Learned estimates of DFT results for possibly hypothetical materials

Within ML-HSE06 with spin–orbit coupling, Al0.375Ga0.625As0.6875P0.3125/Al0.125Ga0.875As on GaAs(110) (remark: this method failed a lab check) is found to have an electron barrier from the first layer into the second of -0.24 eV.

Within ML-r2SCAN with HSE06's shift, amorphous Al62P19Ni11Si8 oxide (remark: a learned potential made the glass; this method failed a lab check) is found to have an estimated Tauc gap of 5.30 eV.

Within ML-r2SCAN+U and HSE06, monoclinic TaMo2O8 [Cm] is found to have a static dielectric constant of 13.6.

triclinic AlIn3Cu6B2O12 [P1] was studied in ML-r2SCAN, where its formation energy equals -1.55 eV per atom.

Within ML-r2SCAN+rVV10, a (001) slab of orthorhombic K2PtSe2 [Immm] (from the bulk band edges) is found to have an ionization potential of 2.29 eV.

LiF(110) covered by Sn(100) was studied in ML-r2SCAN+rVV10 with HSE06 band edges, where its electron barrier equals 6.11 eV.

orthorhombic Rb2PdSi2 [Cmcm] was studied in ML-r2SCAN+rVV10, where its formation energy equals -0.26 eV per atom.

trigonal Ba3Si6O9N4 [P3] was studied in ML-HSE06, where its estimated band gap equals 5.95 eV.

cubic Bi3Sc2In3O12 [Ia-3d] was studied in ML-PBEsol, where its shear modulus equals 49 GPa.

Within ML-r2SCAN, CsCaAs [P4/nmm] is found to have an electronic permittivity of 5.46.

monolayer SnO on a Sb(0001) electrode was studied in ML-r2SCAN+rVV10 with HSE06 band edges (remark: this method failed a lab check), where its electron barrier equals 1.86 eV.

PdGa in contact with Si(110), with interfacial Sr was studied in ML-r2SCAN, where its interface energy equals 0.54 J/m².

A (010) slab of monoclinic Ca14Tc2HI2N13 [Pc] was studied in ML-PBEsol, where its ionization potential equals 3.19 eV.

A (101) slab of monoclinic CaAuZn [P21/m] was studied in ML-r2SCAN, where its work function equals 2.83 eV.

Within ML-HSE06 with spin–orbit coupling, the AlAs/GaP heterojunction (substrate: GaSb(001)) (remark: this method failed a lab check) is found to have a hole barrier from the first layer into the second of -0.35 eV.

Within ML-r2SCAN, trigonal Y3BeVS7 [P3m1] is found to have a hole mass of 2.52 m_e.